According to ML-DD-RSH-CAM, Mg replacing Ga in Ga2O3 (R-3c) (remark: further charges may be stable) has a (+1/0) CTL above the VBM of 1.22 eV.
At the ML-HSE06 hybrid DFT level, Sn replacing In in InPrO3 (Pnma) (remark: further charges may be stable; 4f levels left out) shows a (+1/0) CTL above the VBM of 4.26 eV.
At the ML-HSE06 hybrid DFT level, Sr on Ag's site in AgCd2InSe4 (I-42m) (remark: further charges may be stable) shows a (+1/0) CTL above the VBM of 1.19 eV.
At the ML-HSE06 hybrid DFT level, Mg replacing In in In2O3 (Ia-3) (remark: further charges may be stable) shows a (+1/0) CTL above the VBM of 0.45 eV.
According to ML-r2SCAN+rVV10 with HSE06 band edges, an As-on-Cd antisite in Cd2Ba5As4O2 (C2/m) (remark: further charges may be stable) has a (+1/0) CTL above the VBM of 0.33 eV.
According to ML-r2SCAN with HSE06 band edges, O replacing F in Au2MgF8 (P21/c) (remark: further charges may be stable) has a (+1/0) CTL above the VBM of 0.61 eV.
According to ML-r2SCAN with HSE06 band edges, Sn on K's site in KSnPS4 (F-43m) (remark: further charges may be stable) has a (+1/0) CTL above the VBM of 1.41 eV.
At the ML-r2SCAN+rVV10 with HSE06 band edges level, Gd replacing Cd in In4CdAs4S (R3m) (remark: further charges may be stable; 4f levels left out) shows a (+1/0) CTL above the VBM of 0.44 eV.
According to ML-DD-RSH-CAM, Nb replacing H in LiFeH2P2O6 (I-42d) (remark: further charges may be stable) has a (+1/0) CTL above the VBM of 4.33 eV.
According to ML-r2SCAN+rVV10 with HSE06 band edges, interstitial S in Cd3MgS4 (P-43m) (remark: further charges may be stable) has a (+1/0) CTL above the VBM of 0.61 eV.
According to ML-DD-RSH-CAM, interstitial N in Be9BO9N (Cm) (remark: further charges may be stable) has a (+1/0) CTL above the VBM of 3.48 eV.
At the ML-DD-RSH-CAM level, As replacing Se in ScSe2 (C2/m) (remark: further charges may be stable) shows a (+1/0) CTL above the VBM of 0.30 eV.